Predictions of a model fitted to DFT (not first-principles results):

With ML-r2SCAN meta-GGA, we obtain for Y in dilute solid solution in zirconium [P63/mmc] a solution enthalpy referenced to the pure solute element of 0.4 eV. With ML-r2SCAN meta-GGA, we obtain for Ag in dilute solid solution in fcc palladium a solution enthalpy referenced to the pure solute element of 0.0 eV. With ML-r2SCAN meta-GGA, we obtain for Zn in dilute solid solution in niobium [P63/mmc] a solution enthalpy referenced to the pure solute element of -0.1 eV. Calculations on Bi in dilute solid solution in gallium [P63/mmc] with ML-r2SCAN meta-GGA yield a solution enthalpy referenced to the pure solute element of 1.1 eV. With ML-r2SCAN meta-GGA, we obtain for Si in dilute solid solution in hafnium [P63/mmc] a solution enthalpy referenced to the pure solute element of -0.6 eV. Calculations on Al in dilute solid solution in chromium [Im-3m] with ML-r2SCAN meta-GGA yield a solution enthalpy referenced to the pure solute element of -0.4 eV. Calculations on Ni in dilute solid solution in face-centered cubic platinum with ML-r2SCAN meta-GGA yield a solution enthalpy referenced to the pure solute element of -0.4 eV. With ML-r²SCAN+rVV10, we obtain for Al in dilute solid solution in arsenic [R-3m] a solution enthalpy referenced to the pure solute element of 0.1 eV. With ML-r2SCAN meta-GGA, we obtain for La in dilute solid solution in body-centered cubic zinc a solution enthalpy referenced to the pure solute element of 0.1 eV. Calculations on a dilute F solute on Mo's site in Mo [P63/mmc] with ML-r²SCAN+rVV10 yield a solution enthalpy referenced to the pure solute element of 1.2 eV.